Surrogate-model predictions

When Pm-3m FeCo(110) on P4/nmm ZrS(001) is calculated with ML-estimated r2SCAN+rVV10, the work of separation is 1.96 J m-2.
We ran ML-estimated r2SCAN+rVV10 on MgB2 (0001)/ZrB12 (111) and found that its work of separation is 5.39 J m-2.
We ran ML-estimated r2SCAN+rVV10 on LuRh2 (110)/Cr (100) and found that its work of separation is 4.07 J m-2.
When Nb6C5 (021)/MoO3 (100) is calculated with ML-estimated r2SCAN+rVV10 (remark: this method failed a lab check: work of separation), the work of separation is 1.91 J m-2.
We ran ML-estimated r2SCAN+rVV10 on TiRu (100)/Pt2Si (112) and found that its work of separation is 4.08 J m-2.
We ran ML-estimated r2SCAN+rVV10 on Cu3Au (111)/Mg3Sb2 (0001) (remark: this method failed a lab check: work of separation) and found that its work of separation is 1.46 J m-2.
We ran ML-estimated r2SCAN+rVV10 on Ni (111)/PdP2O6 (010) (remark: this method failed a lab check: work of separation) and found that its work of separation is 0.92 J m-2.
When monoclinic Al2O3 (100)/InGaN2 (100) [wurtzite (11-20)] is calculated with ML-estimated r2SCAN+rVV10, the work of separation is 0.76 J m-2.